- Al3Cr3Ga2 (#155): ML-r2SCAN shear modulus 68 GPa
- Os (0001)/ZnO (11−20) (wurtzite structure) interface: ML-r²SCAN+rVV10 with HSE06 band edges electron barrier 0.21 eV
- Ba5Zn2Te2Se3O2 (P42/mmc): ML-r2SCAN shear modulus 24.2 GPa
- Ce2NpO6 (#164): ML-r2SCAN shear modulus 82 GPa
- PdSiSe3 (#12): ML-r²SCAN+rVV10 hole mass 1.30 m_e
- a-InGeTe (atomic ratio In:Ge:Te = 27:5:68): ML-r²SCAN with HSE06's shift (remark: a learned potential made the glass; this method failed a lab check) predicted Tauc gap 0.78 eV
- Au3AlO6(01-11) surface (#164): ML-RPBE adsorption energy of H by RPBE -1.30 eV
- AlxGa1−xN (x = 0.25)/InxAl1−xN (x = 0.1875) heterojunction (substrate: GaN(0001)): ML-HSE06 + SOC (remark: this method failed a lab check) hole barrier from the first layer into the second 0.11 eV
- SrCo4B4 (#86): ML-r2SCAN predicted band gap 0.00 eV
- NiAu2Sn4 (#166): ML-r2SCAN plasma frequency 6.27 eV
- CaNb3S6 (P6322): ML-r2SCAN predicted band gap 0.00 eV
- P63mc MoN(11-20) on Fd-3m Ge(111): ML-r²SCAN+rVV10 (remark: this method failed a lab check) work of separation 2.35 J/m²
- Ac3O4At (P4/mmm), at 300 K: ML-r2SCAN isotopically pure lattice thermal conductivity 4.1 W/(m K)
- KTaO3/AgTaO3 heterojunction (substrate: LaScO3(001)): an ML model of a dielectric-dependent hybrid + SOC (remark: this method failed a lab check) hole barrier from the first layer into the second -0.53 eV
- W(110) on Pb-ended PbTiO3(100) (tetragonal perovskite structure): ML-r²SCAN+rVV10 with HSE06 band edges electron barrier 0.67 eV
- CeAlGe (#186): ML-HSE06 predicted band gap 0.00 eV